In CuRbF3 (I4/mcm, no. 140), ML-estimated lattice parameter a is 6.213 angstroms.
The ML-estimated lattice constant a of Sc2SnSi2 (P4/mbm, no. 127) is 5.901 Å.
# room-temperature ML-estimated lattice constant a for Fe2PrBaO6 [P4/mmm, no. 123]
value = '3.917 Å'
Ru3Ta [P63/mmc, no. 194] (RT): ML-estimated lattice parameter = 3.363 Å